1. Ag₂GeSb₃ [P4̄m2]: ML-r2SCAN, quasi-harmonic to first order mean linear thermal expansion coefficient at 300 K from r2SCAN 12.2 10⁻⁶/K